Estimated by a model fitted to DFT

- silicon, Li_i defect and the Mn interstitial side by side: ML-predicted HSE06 binding energy (positive if they attract) (Li_i(+1) + Mn_i(+1) → Li_i–Mn_i(+2)) -0.04 eV
- monoclinic ZrO2 (space group P21/c), Si_O substitutional defect and the Ti_Zr substitutional defect on neighbouring sites: surrogate HSE06 complex binding energy for total charge +4 1.35 eV
- wurtzite AlN, first-neighbour pair formed by one Zn atom in place of a host Al atom and one P atom in place of a host Al atom: ML-HSE06 charge-neutral pair binding energy 3.44 eV
- rutile SnO2, first-neighbour pair formed by a single O vacancy and the Cu_Sn substitutional defect: estimated HSE06 binding energy (attraction positive) for Cu_Sn(-3) + v_O(+2) → Cu_Sn–v_O(-1) 3.63 eV
- monoclinic Ga2O3, extra, interstitial K atom beside a Cu atom at an interstitial site: ML-estimated HSE06 binding energy associated with Cu_i(+1) + K_i(+1) → Cu_i–K_i(+2) -0.14 eV
- cubic Sc2O3 (space group Ia-3), nearest-neighbour pair of a single Sc atom replacing O and Fe at a site normally held by Sc: ML-HSE06 binding energy (Fermi level at mid-gap) 2.68 eV
- crystalline InGaZnO4, with Ga and Zn ordered in rows, one Re atom in place of a host In atom immediately neighbouring Si substituting for In: ML-HSE06 energy lowering upon pairing, Re_In(0) + Si_In(+1) → Re_In–Si_In(+1) 0.12 eV
- diamond-cubic Ge (space group Fd-3m), F_Ge-N_Ge pair: ML-predicted HSE06 complex binding energy for total charge 0 2.49 eV
- In0.5Ga0.5As, with In and Ga in alternate (001) planes (the real alloy is mostly random), interstitial N beside a Mg_Ga substitution: ML-estimated HSE06 binding energy with pair and constituents neutral 1.02 eV
- BN (space group F-43m), Al on B's site next to interstitial Li: ML-estimated HSE06 binding energy (Fermi level at mid-gap) 0.2 eV
- bixbyite In2O3, complex of one F atom in an interstitial position and the Sr_In substitutional defect at nearest-neighbour separation: ML-predicted HSE06 binding energy of the pair in charge state 0 0.87 eV
- sinoite (Si2N2O), Ba substituting for Si immediately neighbouring Ta substituting for Si: surrogate HSE06 energy released by the reaction Ba_Si(-2) + Ta_Si(0) → Ba_Si–Ta_Si(-2) 0.59 eV
- zircon (ZrSiO4), nearest-neighbor pair of Mg replacing a Zr atom and Mg replacing a Si atom: ML-estimated HSE06 energy lowering upon pairing, Mg_Si(0) + Mg_Zr(0) → Mg_Si–Mg_Zr(0) 1.56 eV
- rutile GeO2, W-on-Ge substitution and one H atom in an interstitial position side by side: ML-predicted HSE06 binding energy (positive if they attract) (W_Ge(0) + H_i(+1) → W_Ge–H_i(+1)) 0.33 eV
- cubic Y2O3 (space group Ia-3), interstitial iron paired with a nitrogen atom at an interstitial site: estimated HSE06 fixed-charge binding energy (q = -2) 0.79 eV
- wurtzite GaN, Sr at a site normally held by Ga and the Al-on-Ga substitution side by side: estimated HSE06 binding energy (positive if they attract) (Al_Ga(0) + Sr_Ga(-1) → Al_Ga–Sr_Ga(-1)) 0.08 eV
- m-HfO2, Al on Hf's site next to interstitial Fe: ML-predicted HSE06 stabilization energy of the pair in Al_Hf(-1) + Fe_i(+2) → Al_Hf–Fe_i(+1) 1.57 eV
- hexagonal La2O3 (space group P-3m1), Y_La substitutional defect adjacent to C substituting for O: surrogate HSE06 energy released by the reaction C_O(+2) + Y_La(0) → C_O–Y_La(+2) 0.53 eV
- HfSiO4 (space group I41/amd), Cu at a Hf site paired with a vacancy on the Si site: ML-HSE06 binding energy (positive if they attract) (Fermi level at the valence band's top) 0.97 eV
- sapphire (Al2O3), scandium on the aluminum site paired with a tin atom occupying an aluminum site: ML-estimated HSE06 binding energy (positive if they attract) (Sc_Al(-1) + Sn_Al(-1) → Sc_Al–Sn_Al(-2)) 0.56 eV
- wurtzite ZnO, Zn on O's site next to interstitial Zn: surrogate HSE06 binding energy (positive if they attract) (Zn_O(0) + Zn_i(+2) + e⁻ → Zn_O–Zn_i(+1)) 1.24 eV
- fluorite CaF2, interstitial potassium beside strontium substituting for calcium: ML-predicted HSE06 binding energy (positive if they attract) (between neutral defects) 0.22 eV
- Hf0.5Zr0.5O2 in hafnia's polar orthorhombic form, with Hf and Zr in alternate (001) planes, Si at a site normally held by Hf immediately neighbouring Mn occupying one Hf site: surrogate HSE06 energy lowering upon pairing, Mn_Hf(-3) + Si_Hf(-2) → Mn_Hf–Si_Hf(-5) -0.57 eV
- beta-Si3N4, interstitial Na atom and Sn at a site normally held by Si side by side: surrogate HSE06 binding energy (attraction positive) for Sn_Si(0) + Na_i(+1) → Sn_Si–Na_i(+1) 0.14 eV
- rhombohedral perovskite LaAlO3, Li on Al's site next to interstitial Cr: estimated HSE06 pair binding energy (Li_Al(0) + Cr_i(+4) → Li_Al–Cr_i(+4)) 1.26 eV
- anatase TiO2, first-neighbour pair formed by a single As atom replacing Ti and a single Be atom replacing Ti: ML-estimated HSE06 binding energy (positive if they attract) (As_Ti(+1) + Be_Ti(0) → As_Ti–Be_Ti(+1)) 0.46 eV
- 4H-SiC, Co_C-Si_C complex: estimated HSE06 pair binding energy for a Fermi level at the valence band's top 0.34 eV
- 2H-WS2 (space group P63/mmc), Li on W's site next to O on S's site: ML-HSE06 binding energy in the neutral charge state 0.79 eV
- zinc-blende GaAs, Be on Ga's site next to Sr on Ga's site: ML-predicted HSE06 binding energy at E_F = the valence band's top 0.6 eV
- cuprite Cu2O, I_O-P_O complex: estimated HSE06 neutral binding energy 1.42 eV
- zinc-blende InP, B on In's site next to N on P's site: estimated HSE06 association energy for B_In(0) + N_P(0) → B_In–N_P(0) -0.3 eV
- tetragonal SrTiO3, complex of Lu in place of one Sr atom and substitutional Si on the Ti sublattice: surrogate HSE06 binding energy in the neutral charge state -0.11 eV